At the ML-r2SCAN+rVV10 level, anti-bixbyite beryllium phosphide shows a shear modulus μ of 74 GPa.
According to ML-r²SCAN, DySc2Fe2GeB2 (P6/mmm, hexagonal) has a shear modulus μ of 72 GPa.
According to ML-r²SCAN, Ca2MgAg3 (P-3m1) has a shear modulus μ of 16 GPa.
At the ML-r²SCAN level, SrTa6Ag4 (P-6m2) shows a shear modulus μ of 38 GPa.
At the ML-r²SCAN level, MnW3 (P4/mmm) shows a shear modulus μ of 128 GPa.
At the ML-r²SCAN level, Sc2Ni3PtW2 (P3m1, trigonal) shows a shear modulus μ of 74 GPa.
According to ML-r²SCAN, La3YO6 (R-3, rhombohedral) has a shear modulus μ of 45 GPa.
According to ML-r2SCAN+rVV10, Cs5K10Cu9As10Au6 (P-1) has a shear modulus μ of 11 GPa.